These calculated values have been blurred a little, so none is exact.

Approximate r²SCAN+rVV10 with HSE06 band edges | a spinel ZnRh2O4(110)/cubic CdSe(110) stack | valence band offset E_v(ZnRh2O4) − E_v(CdSe) | 0.35 eV
With the approximate r²SCAN+rVV10 with HSE06 band edges functional, the valence band offset E_v(CdS) − E_v(Te) for a hexagonal CdS(10-10)/trigonal Te(10-10) stack works out to about -1.55 eV.
As for a tetragonal Cu2HgSiTe4(110)/orthorhombic ScAlN2(110) [wurtzite (10-10)] stack, the valence band offset E_v(Cu2HgSiTe4) − E_v(ScAlN2) with approximate r²SCAN+rVV10 with HSE06 band edges comes out at about 0.0 eV.
The valence band offset E_v(MgSiN2) − E_v(SrZn2P2) obtained with approximate r²SCAN+rVV10 with HSE06 band edges for an orthorhombic MgSiN2(100)/trigonal SrZn2P2(10-11) stack is about -3.21 eV.
As for R-3m Al4C3(0001) on Fd-3m MgRh2O4(111), the valence band offset E_v(Al4C3) − E_v(MgRh2O4) with approximate r²SCAN+rVV10 with HSE06 band edges comes out at 0.75 eV.
Modelling I-42d AgAlS2(110) on P42/ncm AuI(001) with approximate r²SCAN+rVV10 with HSE06 band edges, one finds that the valence band offset E_v(AgAlS2) − E_v(AuI) is about -1.65 eV.
Checked the approximate r²SCAN+rVV10 with HSE06 band edges valence band offset E_v(AgGaS2) − E_v(Pr2O3) for a tetragonal AgGaS2(101)/cubic Pr2O3(100) stack (remark: 4f levels left out) and got about 1.19 eV.
For an orthorhombic Bi2S3(100)/orthorhombic Sr3As4(010) stack, the valence band offset E_v(Bi2S3) − E_v(Sr3As4) expected from approximate r²SCAN+rVV10 with HSE06 band edges is -2.00 eV.
Note that the approximate r²SCAN+rVV10 with HSE06 band edges valence band offset E_v(IrF3) − E_v(GaP) for a rhombohedral IrF3(01-12)/cubic GaP(110) stack is 0.34 eV.
What does approximate r²SCAN+rVV10 with HSE06 band edges give for the valence band offset E_v(ZnGeP2) − E_v(CdP2) of a tetragonal ZnGeP2(100)/orthorhombic CdP2(100) stack? about 0.16 eV.
We consider a monoclinic As2Se3(010)/half-Heusler NdPdBi(110) stack (remark: 4f levels left out), for which the approximate r²SCAN+rVV10 with HSE06 band edges valence band offset E_v(As2Se3) − E_v(NdPdBi) is -1.6 eV.
Approximate r²SCAN+rVV10 with HSE06 band edges puts the valence band offset E_v(GeAsSe) − E_v(Ca4Sb2O) for an orthorhombic GeAsSe(001)/tetragonal Ca4Sb2O(001) stack at about -1.57 eV.
With exchange and correlation described by approximate r²SCAN+rVV10 with HSE06 band edges, the valence band offset E_v(CaWO4) − E_v(Bi2Te2Se) for a scheelite-type CaWO4(001)/rhombohedral Bi2Te2Se(0001) stack is about -2.9 eV.
In this work, the valence band offset E_v(GaN) − E_v(PbPo) for a cubic GaN(100)/rock-salt PbPo(100) stack at the approximate r²SCAN+rVV10 with HSE06 band edges level is -2.0 eV.
The value we adopt for the approximate r²SCAN+rVV10 with HSE06 band edges valence band offset E_v(HfO2) − E_v(SrY2O4) of a cubic HfO2(111)/CaFe2O4-type SrY2O4(100) stack is about -0.67 eV.
For a system consisting of a K2NiF4-type Ba2ZrS4(001)/trigonal InSiTe3(0001) stack, the approximate r²SCAN+rVV10 with HSE06 band edges valence band offset E_v(Ba2ZrS4) − E_v(InSiTe3) is 0.3 eV.
